{"formula": "SrNiZn2", "sg": "Cmcm", "xc": "ML-r2SCAN meta-GGA", "wavelength of the reflectance dip [nm]": 448}
{"formula": "Mg2Rh3Sb", "sg": "P6_3/mmc", "xc": "ML-r2SCAN meta-GGA", "wavelength of the reflectance dip [nm]": 548}
{"formula": "LaAgZnSc2", "sg": "I-4m2", "xc": "ML-r2SCAN meta-GGA", "wavelength of the reflectance dip [nm]": 526}
{"formula": "Ni3Ir2Ga8", "sg": "Cmmm", "xc": "ML-r2SCAN meta-GGA", "wavelength of the reflectance dip [nm]": 436}